Learned estimates of DFT results for possibly hypothetical materials (not calculations)

Compound; Space group; Case; Method; Remark; Result
Ba2 Ge3 In8 Si3; P4/mmm; -; ML-r2SCAN meta-GGA; -; shear modulus 22.2 GPa
Au1 In1 Zn2; Pmmn; -; ML-r²SCAN+rVV10; -; bulk modulus 90 GPa
tetragonal zinc diphosphide (001) covered by cubic boron phosphide (100); -; -; ML-r²SCAN+rVV10 with HSE06 band edges; -; valence offset (film less substrate) 0.67 eV
a-Ga₀.₈Hf₀.₂O₁.₆/4H-SiC; -; -; ML-r²SCAN with hybrid band edges; "a learned potential made the glass; this method failed a lab check"; electron barrier -0.53 eV
Ca1 In2 O4; P2₁/c; substitutional Li impurity at the Ca site; ML-r²SCAN with HSE06 band edges; further charges may be stable; transition level above valence band (0/-1) 0.94 eV
BaCaZnN2; I4mm; -; ML-r2SCAN meta-GGA; -; predicted band gap 0.90 eV
F2 Sr1; Fm-3m; F vacancy; ML-HSE06 hybrid DFT; further charges may be stable; transition level above valence band (0/-1) 8.51 eV
Pnma PdSi(011) on P42/mnm ZnSb2O6(101), fit 2; -; -; ML-r²SCAN+rVV10 with HSE06 band edges; this method failed a lab check; electron barrier -0.32 eV
C5 Zr6; P3₁12; -; ML-DFT (PBEsol); -; bulk modulus 197 GPa
silver(111)–1L zirconium diselenide interface; -; -; ML-r²SCAN+rVV10 with HSE06 band edges; this method failed a lab check; electron barrier 0.21 eV
Hf3OLa; C2/m; -; ML-r2SCAN meta-GGA; -; predicted band gap 0.00 eV
Co2 Ga1 Sn1; Fm-3m; -; ML-DFT (PBEsol); -; phonon-limited resistivity at 300 K 11.5 μΩ cm
Al3 Gd1 La1 Pd3 Sn2; P4mm; -; ML-r2SCAN meta-GGA; -; plasma frequency 3.88 eV
Dy4O4Se3; C2/c; at 300 K; ML-r2SCAN meta-GGA; -; isotopically pure lattice thermal conductivity 4.6 W/(m K)
N3 Sc2 Si2; C2/c; -; ML-r2SCAN meta-GGA; -; phonon-limited resistivity at 300 K 31.0 μΩ cm
ordered Cs₀.₅Na₀.₅F(110); C2/c; -; ML-r2SCAN meta-GGA; -; surface energy 0.27 J/m²